Learned estimates of DFT results for possibly hypothetical materials.

We ran ML-DFT-HSE06 on amorphous S$_{46}$As$_{20}$Si$_{19}$Ge$_{15}$ (remark: a learned potential made the glass) and found that its estimated bandgap without tail states is 2.5 eV.
We ran ML-DFT-r2SCAN on amorphous Sc$_2$O$_3$-doped SiO$_2$ (2.6 mol% Sc$_2$O$_3$) (remark: a learned potential made the glass) and found that its estimated E$_g$ including tail states is 5.1 eV.
We ran ML-DFT-r2SCAN on amorphous Y$_2$O$_3$-Ta$_2$O$_5$-SiO$_2$ (38.4 mol% Ta$_2$O$_5$ and 21.4 mol% SiO$_2$, balance Y$_2$O$_3$) (remark: a learned potential made the glass) and found that its estimated E$_g$ including tail states is 4.0 eV.
When amorphous Si56La38Ta6 oxide is calculated with ML-DFT-r2SCAN (remark: a learned potential made the glass), the estimated E$_g$ including tail states is 4.4 eV.
We ran ML-DFT-HSE06 on amorphous Se$_{72}$Ga$_{28}$ (remark: a learned potential made the glass) and found that its estimated bandgap without tail states is 2.0 eV.
We ran ML-DFT-r2SCAN on amorphous Si$_{0.78}$Al$_{0.22}$O$_{1.62}$N$_{0.18}$ (remark: a learned potential made the glass) and found that its estimated E$_g$ including tail states is 4.3 eV.
When amorphous Si$_{0.8}$Ta$_{0.2}$O$_{1.8}$N$_{0.2}$ is calculated with ML-DFT-HSE06 (remark: a learned potential made the glass), the estimated E$_g$ including tail states is 4.0 eV.
We ran ML-DFT-r2SCAN on amorphous SiO$_2$-TiO$_2$-MgO (23 mol% TiO$_2$ and 7 mol% MgO, balance SiO$_2$) (remark: a learned potential made the glass) and found that its estimated E$_g$ including tail states is 3.2 eV.
We ran ML-r²SCAN+D3 on amorphous Te$_{38}$S$_{35}$Ge$_{20}$As$_7$ (remark: a learned potential made the glass) and found that its estimated bandgap without tail states is 1.4 eV.
We ran ML-DFT-r2SCAN on amorphous Si54Al30Y16 oxide (remark: a learned potential made the glass) and found that its estimated E$_g$ including tail states is 4.6 eV.
We ran ML-DFT-r2SCAN on amorphous Si78Al19Ta3 oxide (remark: a learned potential made the glass) and found that its estimated E$_g$ including tail states is 4.6 eV.
We ran ML-r²SCAN+D3 on amorphous As$_{78}$Ge$_{16}$Si$_6$ (remark: a learned potential made the glass) and found that its estimated bandgap without tail states is 1.4 eV.